Properties predicted by machine learning for possibly hypothetical materials (not first-principles results)

Formula, Symmetry, Theory, Result
Ba7Hf7Ni7Pt10Au2, P21, ML-r²SCAN, Young's modulus 84 GPa
CaAgBi2, P4/nmm, ML-r2SCAN+rVV10, absorptive part of the interband relative permittivity at 1 eV 27
CsIn(CO3)2, R-3, ML-r²SCAN, R (below Eg) 0.058
CaRhZn2, P-6m2, ML-r²SCAN, first (lowest) plasmon energy 11 eV
Ta4SbS8, P63/mmc, ML-r²SCAN, atomic volume 21 Å³ per atom
Tl7Ga2AsSe3S6, P-1, ML-r²SCAN, energy offset between the first and second valence bands 0.08 eV
Y2Hf2W3O16, I-4m2, ML-r²SCAN, stabilisation energy of the electron polaron 235 meV
Mg2TiTa2N6, C2/m, ML-r²SCAN, "m*_DOS,h 1.0 m_e"